ML estimates.

According to ML-r2SCAN+rVV10, P2Si3O6 (P-1, #2) has a cohesive energy (E_coh) of 5.8 eV per atom. At the ML-r2SCAN+rVV10 level, CoZnNF (P21/c) shows a cohesive energy (E_coh) of 3.9 eV per atom. At the ML-DFT (r2SCAN) level, RbNi2Bi9 (P6/mmm, #191) shows a cohesive energy (E_coh) of 2.6 eV per atom. According to ML-DFT (r2SCAN), ScZn2Mn (Cmcm) has a cohesive energy (E_coh) of 2.8 eV per atom. According to ML-r2SCAN+rVV10, CaLa2InO (P4/mmm, #123) has a cohesive energy (E_coh) of 4.9 eV per atom. At the ML-DFT (r2SCAN) level, ZnAu3Sn (Cmcm, #63) shows a cohesive energy (E_coh) of 3.1 eV per atom. At the ML-DFT (r2SCAN) level, Sr3Ti5Mo2O9 (Pm) shows a cohesive energy (E_coh) of 6.1 eV per atom. According to ML-DFT (r2SCAN), IrPd2Al2 (Cmmm, #65) has a cohesive energy (E_coh) of 5.4 eV per atom. At the ML-DFT (r2SCAN) level, Hf4V4CoCuNi2 (C222, #21) shows a cohesive energy (E_coh) of 5.4 eV per atom. At the ML-r2SCAN+rVV10 level, Hg2Ge2Sb3As (C2) shows a cohesive energy (E_coh) of 2.5 eV per atom. At the ML-DFT (r2SCAN) level, La8Mn2Zn (C2/m, #12) shows a cohesive energy (E_coh) of 3.6 eV per atom. According to ML-DFT (r2SCAN), Ba10Sn6Pt10Pb9 (I4/m) has a cohesive energy (E_coh) of 4.3 eV per atom.